ML-r2SCAN+rVV10 gives Sr8Mg3ZnGa8 (space group R-3m) an ε″(633 nm) of 19.3. ML-DFT-r2SCAN predicts that BaAu2Ge2 (space group P4/nmm, No. 129) has an ε″(633 nm) of 13.6. ML-DFT-r2SCAN gives SrCaBe2Zn6 (space group P42/mmc, No. 131) an ε″(633 nm) of 14.8. ML-DFT-r2SCAN gives SnTaRh2 (space group P4/mmm, No. 123) an ε″(633 nm) of 23.0. ML-DFT-r2SCAN predicts that PdAg5Zn6 (space group Immm) has an ε″(633 nm) of 1.8. ML-DFT-r2SCAN predicts that CaIrGe2 (space group Cmcm) has an ε″(633 nm) of 12.5. ML-DFT-r2SCAN gives ScAu4Zn4 (space group I4/mmm, No. 139) an ε″(633 nm) of 23.3. ML-DFT-r2SCAN predicts that La3Rh4Ga2 (space group C2/m, No. 12) has an ε″(633 nm) of 20.3. ML-DFT-r2SCAN predicts that BaNb5Ti2 (space group Immm) has an ε″(633 nm) of 20.7. ML-DFT-r2SCAN predicts that SrY2Mg (space group P4/mmm, No. 123) has an ε″(633 nm) of 13.4. ML-DFT-r2SCAN gives Li4Mg4Pt3AuIn4 (space group P-4m2) an ε″(633 nm) of 4.4. ML-DFT-r2SCAN gives Hf3Ni2Si4 (space group C2/m, No. 12) an ε″(633 nm) of 20.3. ML-DFT-r2SCAN predicts that LaTi3 (space group Pmm2, No. 25) has an ε″(633 nm) of 28.0. ML-DFT-r2SCAN predicts that Ni3GeP (space group Pmmn, No. 59) has an ε″(633 nm) of 17.7. ML-DFT-r2SCAN gives Sc2AuAl (space group Amm2) an ε″(633 nm) of 15.0. ML-DFT-r2SCAN predicts that Pt4Zn2Te3 (space group P-3m1, No. 164) has an ε″(633 nm) of 17.0.